an ML model of the study of a defect (r2SCAN, against HSE06's band edges) predicts that an arsenic interstitial ($\mathrm{As_{i}}$) in orthorhombic Mg$_2$GeSiN$_4$ in #31 (remark: further charges may be stable) has a defect formation energy at mid-gap under the most favorable growth conditions of 6.96 eV. ML-r2SCAN with HSE06 band edges gives Zn on Ge's site in ZnGeP2 in I-42d (in the growth that favours it most) (remark: further charges may be stable) a formation energy ΔE$_f$ with the Fermi level at the center of the bandgap of 0.35 eV. ML-r2SCAN+rVV10 with HSE06 band edges predicts that strontium on the silver site (SrAg) in tetragonal AgCuZnSnTe$_4$ in #82 (in the growth that favours it most) (remark: further charges may be stable) has a formation energy ΔE$_f$ with the Fermi level at the center of the bandgap of 1.90 eV. ML-r2SCAN with HSE06 band edges predicts that a native titanium interstitial ($\mathrm{Ti_{i}}$) in monoclinic ordered Hf$_{0.75}$Ti$_{0.25}$O$_2$ in #3 (in the growth that favours it most) (remark: further charges may be stable) has a formation energy ΔE$_f$ with the Fermi level at the center of the bandgap of -1.38 eV. ML-r2SCAN with HSE06 band edges predicts that nitrogen on the oxygen site (NO) in monoclinic MgMoO$_4$ in #12 (in the growth that favours it most) (remark: further charges may be stable) has a formation energy ΔE$_f$ with the Fermi level at the center of the bandgap of 3.21 eV. an ML model of the study of a defect (r2SCAN, against HSE06's band edges) gives a hydrogen interstitial ($\mathrm{H_{i}}$) in orthorhombic SrZn$_2$O$_3$ in #71 (remark: further charges may be stable) a defect formation energy at mid-gap under the most favorable growth conditions of 0.66 eV. ML-r2SCAN+rVV10 with HSE06 band edges predicts that Ag vacancy in AgGaP2Se6 in P-31c (in the growth that favours it most) (remark: further charges may be stable) has a formation energy ΔE$_f$ with the Fermi level at the center of the bandgap of -0.04 eV. an ML model of the study of a defect (r2SCAN, against HSE06's band edges) predicts that a hydrogen interstitial ($\mathrm{H_{i}}$) in wurtz-stannite Cu$_2$MgSiS$_4$ (remark: further charges may be stable) has a defect formation energy at mid-gap under the most favorable growth conditions of 1.91 eV.